monoclinic Cu2O2SiTe2Zn [C2, monoclinic], V_Cu center; ML-r2SCAN with HSE06 band edges (remark: further charges may be stable); acceptor ionization energy (−1/0) 0.1 eV
rhombohedral Sr3(AsO4)2 (strontium arsenate) [R-3m, rhombohedral], vanadium substituting for strontium; ML-DD-RSH-CAM (remark: further charges may be stable); acceptor ionization energy (−1/0) 6.2 eV
CuZnO2 [Cmmm], Mg on Cu's site; ML-HSE (remark: further charges may be stable); acceptor ionization energy (−1/0) 1.5 eV
monoclinic Sr2GeO4 (strontium orthogermanate) [P21/c, monoclinic], Sn_Ge center; ML-r2SCAN with HSE06 band edges (remark: further charges may be stable); acceptor ionization energy (−1/0) 4.8 eV